ML-DFT-r2SCAN gives CaB2TeO6 (space group Cc) a Debye temperature from the mean phonon frequency of 975 K. ML-r2SCAN+U predicts that trigonal AcCrTeO6 (space group P-31c, No. 163) has a Debye temperature from the mean phonon frequency of 725 K. ML-DFT-r2SCAN gives cubic GaCu7 (space group Fm-3m, No. 225) a Debye temperature from the mean phonon frequency of 310 K. ML-DFT-r2SCAN gives beta-NaAlO2 a Debye temperature from the mean phonon frequency of 792 K.